Predictions of a model fitted to DFT.

FeRh2Pd3 (space group C2/m) by ML-r²SCAN -> cohesive energy including spin-orbit coupling 4.61 eV/atom
CrIr5Pt2 (space group I4/mmm) by ML-r²SCAN -> product of resistivity and electron mean free path along the most favourable axis 6.09 ×10⁻¹⁶ Ω m²